Q: What does ML-r²SCAN give for Nd2ScSnN [P-3m1, #164]?
A: The average linear thermal expansivity at T = 300 K is 10.2 ppm/K.

Task: estimate the ML-r²SCAN, quasi-harmonic to first order result for ZrCuPt2 [Pm-3m, #221].
Answer: r²SCAN orientation-averaged coefficient of linear thermal expansion at 300 K 11.1 ppm/K

Q: What does ML-r²SCAN, quasi-harmonic to first order give for Cs3KLi2Fe2F12 [R3m, #160]?
A: The r²SCAN orientation-averaged coefficient of linear thermal expansion at 300 K is 35.8 ppm/K.

Task: estimate the ML-r²SCAN result for Ba9Li2GeRh3Au [C2/m, #12].
Answer: average linear thermal expansivity at T = 300 K 17.7 ppm/K

Task: estimate the ML-r²SCAN, quasi-harmonic to first order result for Hf3Mn2P9Rh4 [P-31c, #163].
Answer: r²SCAN orientation-averaged coefficient of linear thermal expansion at 300 K 9.7 ppm/K

Task: estimate the ML-r²SCAN, quasi-harmonic to first order result for EuFe4Ge12 [Im-3, #204].
Answer: r²SCAN orientation-averaged coefficient of linear thermal expansion at 300 K 12.4 ppm/K

Task: estimate the ML-r²SCAN, quasi-harmonic to first order result for RbLaGe2Pb2Se8 [R3m, #160].
Answer: r²SCAN orientation-averaged coefficient of linear thermal expansion at 300 K 16.8 ppm/K

Task: estimate the ML-r²SCAN result for PbFeO3 [P4mm, #99].
Answer: average linear thermal expansivity at T = 300 K 7.6 ppm/K

Q: What does ML-r²SCAN+rVV10, quasi-harmonic to first order give for La3In5Te [P-4m2, #115]?
A: The r²SCAN orientation-averaged coefficient of linear thermal expansion at 300 K is 13.2 ppm/K.

Q: What does ML-r²SCAN, quasi-harmonic to first order give for Al4SiTe4 [P63mc]?
A: The r²SCAN orientation-averaged coefficient of linear thermal expansion at 300 K is 7.4 ppm/K.

Q: What does ML-r²SCAN, quasi-harmonic to first order give for Ni3MoO6 [R3]?
A: The r²SCAN orientation-averaged coefficient of linear thermal expansion at 300 K is 8.3 ppm/K.

Q: What does ML-r²SCAN, quasi-harmonic to first order give for MnC4O5N [P21/m, #11]?
A: The r²SCAN orientation-averaged coefficient of linear thermal expansion at 300 K is 18.0 ppm/K.